Note: every value here is a machine-learned estimate of the named method's result; none was calculated or measured. Some random noise has been added.

If you need the relaxed film-substrate work of separation for Ni(001) on Mg-ended cubic perovskite-structured KMgF$_3$(001) with chlorine at 8.9 atoms per nm² trapped beneath the film (remark: not checked against measurements), ML-estimated r²SCAN gives 0.09 J m⁻².
The ML-estimated r2SCAN+rVV10 number for the relaxed interfacial work of separation of Ni(111)/ilmenite-structured ZnTiO$_3$(0001) with oxygen at 0.54 monolayer coverage between film and substrate (remark: this method failed a lab check: a work of adhesion's change between two substrates) is 0.7 J m⁻².
Estimated relaxed separation energy per unit area for the Ag(001)/rutile-structured MgF$_2$(110) stack with an amount of chlorine equivalent to 0.50 ML between the layers (remark: not checked against measurements) (ML-estimated r²SCAN): 0.1 J m⁻².
[ML-estimated r2SCAN+rVV10] The work of separation after relaxation for an interface holding 7.3 atoms of boron per square nanometre between In(101) and C49-structured ZrSi$_2$(001) (remark: this method has passed no lab check, and failed one on pairs that react) is 1.2 J m⁻².
ML-estimated r2SCAN+rVV10 predicts the impurity-modified work of separation for NiAl(110) on rhombohedral oxyfluoride-structured YOF(0001) with 6.0e14 chlorine atoms per square centimetre trapped beneath the film (remark: this method failed a lab check: a work of adhesion's change between two substrates) to be about 0.4 J m⁻².
Our ML-estimated r2SCAN+rVV10 estimate of the relaxed interfacial work of separation for orthorhombic perovskite-structured YAlO$_3$(100) covered first with hydrogen impurities at 3.9e14 cm⁻² and then with Ta(110) (remark: this method failed a lab check: a work of adhesion's change between two substrates) is 1.8 J m⁻².
As for Ag(111) on ruthenium diboride-structured OsB$_2$(210) with boron at an areal density of 3.8 nm^-2 trapped beneath the film (remark: this method has passed no lab check, and failed one on pairs that react), the work of separation (relaxed separated slabs minus the joined interface, per unit area, with the impurity on its preferred side) with ML-estimated r2SCAN+rVV10 comes out at 2.2 J m⁻².
Next is Na(110) bonded to ZrO$_2$(210) (polar orthorhombic hafnia type) with 1.0e15 atoms/cm² of chlorine in between (remark: not checked against measurements), where ML-estimated r²SCAN puts the relaxed film-substrate work of separation at 1.3 J m⁻².
Note that the ML-estimated r2SCAN+rVV10 relaxed interfacial work of separation for a film of NiAl(110) on Y-ended aluminium diboride-structured YB$_2$(11$\bar{2}$1) with 3.5 atoms/nm² of fluorine at the interface (remark: this method has passed no lab check, and failed one on pairs that react) is about 1.3 J m⁻².
The relaxed adhesion energy (work per area to split the interface, minimized over which surface keeps the impurity) for the Al$_3$Sc(111)-on-rutile-structured IrO$_2$(110) interface carrying chlorine at 0.50 monolayer coverage (remark: this method has passed no lab check, and failed one on pairs that react), according to ML-estimated r2SCAN+rVV10, is 2.52 J m⁻².
The work of separation (relaxed, with the impurity staying on whichever surface gives the lower energy) for CrB-structured VB(101) coated with Mo(110), with 2.2e14 chromium atoms per square centimetre at the boundary (remark: not checked against measurements), according to ML-estimated r²SCAN, is about 4.7 J m⁻².
Our ML-estimated r2SCAN+rVV10 estimate of the relaxed work of separation (cost per unit area of detaching the film, with the impurity on the more favourable face) for a film of NiAl(110) on rock salt-structured NbN(001) with sulfur at 1/2 monolayer coverage at the interface (remark: this method has passed no lab check, and failed one on pairs that react) is 1.8 J m⁻².
